Machine-learning estimates for possibly hypothetical materials

RhPd2Be3 (P-3m1) | ML-r2SCAN | incompressibility 205 GPa
PtF4 (Fdd2), S on F's site, in the growth that favours it most | ML-r²SCAN with HSE06 band edges (remark: further charges may be stable) | ΔHf (EF = E_VBM + Eg/2) 2.96 eV
RbCuCl3·2H2O (Pcca) | ML-r²SCAN+U and HSE06 | ε(0) 6.9
AlTi8As4Te8 (R3m), (0001) surface | ML-r2SCAN | sulfur adsorption energy calculated with the r²SCAN functional 0.05 eV
Cs3Li3Be3Si2O10 (P-1), (001) surface | an ML model of the study of adsorption in HSE06+D4 (starting from r²SCAN's structures) | energy of adsorption of H2O from the D4-corrected HSE06 hybrid functional -0.84 eV
Li6CdCu2SnSe10 (Pmmn), (001) surface, from the bulk band edges | ML-r2SCAN | valence band maximum below the vacuum level 5.51 eV
InAs0.8125Sb0.1875/Al0.8125Ga0.1875Sb on InP(001) | ML-HSE06 + spin-orbit coupling (remark: this method failed a lab check) | valence band offset (InAs0.8125Sb0.1875 relative to Al0.8125Ga0.1875Sb) -0.13 eV
Ca3CdSi4P8 (P-1), absolute temperature 300 K | ML-r²SCAN+rVV10 | lattice thermal conductivity without isotope scattering 1.48 W m⁻¹ K⁻¹
Zr(0001) on Hf-ended SrHfO3(101) (orthorhombic perovskite structure) | ML-r²SCAN+rVV10 with HSE06 band edges | φBn 1.59 eV
Cs-Au-Sn compound Cs3AuSn4 (Pmmn) | ML-r²SCAN+rVV10 | formation energy -0.41 eV/atom
LaScO3/Pb0.5Ba0.5HfO3 interface (substrate: GdScO3(001)) | an ML model of a dielectric-dependent hybrid + spin-orbit coupling (remark: this method failed a lab check) | valence band offset (LaScO3 relative to Ba0.5Pb0.5HfO3) -0.41 eV
C26H30O10 (P2) | ML-HSE06 | predicted Eg 4.32 eV
Si–Al–Sr–Zr–O–N glass (18.9 at.% Si, 11.9 at.% Al, 3.3 at.% Sr, 3 at.% Zr, 59.2 at.% O and 3.8 at.% N) | ML-r2SCAN (remark: a learned potential made the glass) | predicted band gap including tail states 3.74 eV
calcium manganese sulfide (CaMn8S16) (P-3m1) | ML-r²SCAN+rVV10 | incompressibility 40.7 GPa
BCN:H glass (17 at.% B, 15 at.% C, 9 at.% N and 59 at.% H, 2.322 g/cm3) | ML-r²SCAN+rVV10 (remark: a learned potential made the glass) | modulus of elasticity 274 GPa
chalcopyrite BeGeAs2, (110) surface | ML-r2SCAN | hydrogen adsorption energy calculated with the r²SCAN functional -0.21 eV
β-Al0.75In0.5Ga0.75O3/β-Ga0.75Al1.25O3 interface (substrate: β-In0.25Ga1.75O3(010)) | an ML model of a dielectric-dependent hybrid + spin-orbit coupling (remark: this method failed a lab check) | conduction band offset (β-Al1.25Ga0.75O3 relative to β-Al0.75In0.5Ga0.75O3) 1.18 eV
ScNbO4 (scandium orthoniobate) (I41/a), substitutional Ti impurity at the Nb site (TiNb), growth conditions giving the lowest defect formation energy | ML-r²SCAN with HSE06 band edges (remark: further charges may be stable) | ΔHf (EF = E_VBM + Eg/2) -0.35 eV
Y (0001)/monolayer MoSSe (S side down) contact | ML-r²SCAN+rVV10 | rigid work of separation 2.52 J m⁻²
CaTlIO6 (P-31c) | ML-r2SCAN | incompressibility 92 GPa
La2SbPtZn (P4/nmm) | ML-r2SCAN | predicted Eg 0.00 eV
Li-Nb-Rh compound LiNb8Rh23 (P4/mmm) | ML-r2SCAN | plasma energy ħω_p 4.60 eV
Al-Zn-Cu-Ag compound Al5Zn3Cu7Ag5 (Cmmm), (201) surface | ML-r2SCAN | electron work function 4.62 eV
NdAlO3 (10-14) with a SrAg5 (0001) overlayer | ML-r²SCAN+rVV10 (remark: this method failed a lab check) | separation work 0.99 J m⁻²
magnesium beryllium gallium silicide (Mg2Be5GaSi2) (P4/mbm) | ML-r2SCAN | predicted Eg 0.00 eV
Mg-Al-Ni compound Mg2AlNi9 (P4/mmm) | ML-r2SCAN | formation energy -0.16 eV/atom
ZnGa2Te3Se (P1) | ML-HSE06 | high-frequency dielectric constant 8.1
Ir (iridium) (Fm-3m), dilute Si impurity | ML-r2SCAN | heat of solution with respect to the pure elemental solute -0.43 eV
Be2GeSiAs4 (P21) | ML-HSE06 | predicted Eg 1.19 eV
potassium iridium oxide (KIr4O8) (C2/m), (100) surface | ML-r2SCAN | γ_surf 0.52 J m⁻²
Y-Fe-Rh-Cd compound Y2Fe5Rh3Cd2 (P6mm), (10-11) surface | ML-r2SCAN | γ_surf 1.65 J m⁻²
lead copper chromium oxide (PbCuCrO4) (Pnma) | ML-r2SCAN | shear elastic modulus 48.2 GPa